Estimates from a network trained on simulations for real and hypothetical materials:

- orthorhombic Ra₂OSe in No. 36: ML-r2SCAN with spin–orbit coupling linear spin-splitting coefficient for holes 0.2225 eV Å
- tetragonal ScRh₄Sn₆ in No. 121: ML-r²SCAN elastic stiffness C33 221 GPa
- monoclinic Sr₂Ca₄Ga₃Bi₃O₁₈ in No. 3, absolute temperature 300 K: ML-r²SCAN heat-capacity-weighted anharmonic phonon linewidth as a percentage of frequency 3.81
- tetragonal In₈AuSn₅ in No. 82: ML-r²SCAN Fermi-level density of states 0.413 per eV per atom
- trigonal Sr₂Y in No. 164: ML-r²SCAN interband part of Im ε(ω) at a photon energy of 3 eV 3.85
- BaCaYSc in Cm: ML-r2SCAN+D4 Fermi-level density of states 0.91 per eV per atom
- tetragonal Hf₂Pd₂AlSb in No. 122, tellurium atom occupying an antimony lattice site (TeSb): ML-HSE06 (remark: further charges may be stable) (0/1+) donor level below the conduction band 0.01 eV
- NaGaBr4 in R3c: ML-r2SCAN+rVV10 elastic stiffness C12 8 GPa
- film of tetragonal CdZnTe₂ (100) [zincblende (110)] on BaIrO₃ (001) [Pnma], coincidence cell 2: ML-r2SCAN+rVV10 interface dipole barrier 0.54 eV
- tetragonal HfNb₇ in No. 139: ML-r²SCAN θD 202 K
- VSi in Pnma: ML-r²SCAN plasmonic figure of merit −ε′/ε″ at 633 nm 0.01
- TiPdB in Cmmm: ML-r²SCAN Fermi-level density of states 0.466 per eV per atom
- Ag2AuZn6 in C2/c: ML-r²SCAN interband part of Im ε(ω) at a photon energy of 1.5 eV 25.9
- tetragonal Li₂CdGeO₄ in No. 82, absolute temperature 300 K: ML-r²SCAN phonon thermal conductivity κph in grains of size 100 nm 4.4 W/(m·K)
- Sn (100)/ZnO (112̄0) (wurtzite structure) stack: ML-r2SCAN+rVV10 (remark: this method failed a lab check) contact angle (CA) 62 °
- Sb14H10ClN3Pd in C2/c: ML-r2SCAN+rVV10 theoretical density 4.88 g/cm3